crystal & space group & system & method & antisite pair formation energy (nearby sites) [eV] \\
\hline
Au3 Ga2 Si4 Te12 & No. 123 & Ga–Au exchange defect, charge: 0 & ML-r2SCAN meta-GGA & 0.38 \\